{"formula": "Pd(111) on Al2O3(100) (β-gallia structure)", "xc": "ML-r²SCAN+rVV10 with HSE06 band edges", "φBn [eV]": 3.3}
{"formula": "Th₂Co₂Y", "sg": "#127", "xc": "ML-r²SCAN+rVV10", "rigidity modulus [GPa]": 24}
{"formula": "C₇H₁₄Cl₂O₃", "sg": "#31", "xc": "ML-r²SCAN+rVV10", "hole effective mass [m₀]": 9}
{"formula": "Rb₂ScGeBr₉", "sg": "#1", "xc": "ML-r²SCAN+rVV10", "hole effective mass [m₀]": 3.1}
{"formula": "W₇Cr", "sg": "#229", "xc": "ML-DFT (r2SCAN)", "heat of formation [eV/atom]": 0.1}
{"formula": "Lu₃ScS₆", "sg": "#146", "case": "at 300 K", "xc": "ML-r²SCAN+rVV10", "lattice contribution to thermal conductivity in the isotopically pure limit [W/mK]": 5}
{"formula": "NaTmS₂(0001) [R-3m]/InOF(101) [Fddd] heterojunction", "xc": "ML-r²SCAN+rVV10 with HSE06 band edges", "remark": "4f levels left out", "VBM of NaTmS₂ relative to InOF [eV]": 2.9}
{"formula": "interface of Al₀.₅₆₂₅Ga₀.₄₃₇₅As₀.₉₃₇₅Sb₀.₀₆₂₅ with In₀.₅₆₂₅Al₀.₄₃₇₅As₀.₁₈₇₅P₀.₈₁₂₅ grown on InP(001)", "xc": "ML-HSE06 with spin–orbit coupling", "remark": "this method failed a lab check", "VBM of Al₀.₅₆₂₅Ga₀.₄₃₇₅As₀.₉₃₇₅Sb₀.₀₆₂₅ relative to In₀.₅₆₂₅Al₀.₄₃₇₅As₀.₁₈₇₅P₀.₈₁₂₅ [eV]": 0.4}
{"formula": "amorphous La68Hf32 oxide", "xc": "ML-r²SCAN with HSE06's shift", "remark": "a learned potential made the glass; this method failed a lab check", "estimated Tauc optical gap [eV]": 5.2}
{"formula": "IrSn/AlGaAs₂(110) Schottky contact", "xc": "ML-r²SCAN with HSE06 band edges", "remark": "this method failed a lab check", "φBn [eV]": 1.0}
{"formula": "Hf3In5Ga22Fe3", "sg": "Cmc21", "case": "(100) surface", "xc": "an ML model of the study of adsorption in HSE06 (starting from r²SCAN's structures)", "H adsorption energy (HSE06) [eV]": -0.1}
{"formula": "WIr on InGaP2(001)", "xc": "ML-DFT (r2SCAN)", "interface energy [J/m2]": 0.9}
{"formula": "Cr(OH)Cl₂", "sg": "#15", "xc": "ML-r²SCAN+U", "effective mass of electrons [m₀]": 4}
{"formula": "crystalline HfN on amorphous HfO2", "xc": "ML-DFT (r2SCAN)", "remark": "a learned potential made the glass", "unrelaxed work of separation [J/m2]": 2.8}
{"formula": "ScCr5C6", "sg": "C2/m", "case": "(11-1) surface", "xc": "ML-DFT (r2SCAN)", "surface energy [J/m2]": 1.8}
{"formula": "Bi₂O₂(SO₄)", "sg": "#15", "case": "F_{O} center, in the growth that favours it most", "xc": "ML-r²SCAN with HSE06 band edges", "remark": "further charges may be stable", "midgap formation energy [eV]": 0.1}
{"formula": "Ca2N on β-Ga2O3(-201)", "xc": "ML-r²SCAN with HSE06 band edges", "remark": "this method failed a lab check", "φBn [eV]": -0.3}
{"formula": "gallium mononitride", "sg": "#186", "case": "Mg_{Ga} center, in the growth that favours it most", "xc": "ML-r²SCAN with HSE06 band edges", "remark": "further charges may be stable", "midgap formation energy [eV]": 0.8}
{"formula": "VRh₃/O-terminated diamond(110) Schottky contact", "xc": "ML-r²SCAN with HSE06 band edges", "remark": "this method failed a lab check", "φBn [eV]": 3.4}
{"formula": "Mg₃SnO₄", "sg": "#160", "xc": "ML-DFT (r2SCAN)", "heat of formation [eV/atom]": -2.5}
{"formula": "CaCuAu2", "sg": "Cmcm", "xc": "ML-DFT (r2SCAN)", "room-temperature resistivity [μΩ·cm]": 12}
{"formula": "Mg₃Be₄Te₇", "sg": "#156", "case": "V_{Te} center, in the growth that favours it most", "xc": "ML-r²SCAN with HSE06 band edges", "remark": "further charges may be stable", "midgap formation energy [eV]": 2.2}
{"formula": "Li₂Ba₃V₂O₇Br₄", "sg": "#12", "xc": "ML-DFT (r2SCAN)", "low-frequency dielectric constant": 11}
{"formula": "amorphous Ge₀.₁₂Sb₀.₅₁Se₀.₃₇", "xc": "an ML model of a learned potential", "dens. [g/cm3]": 5.5}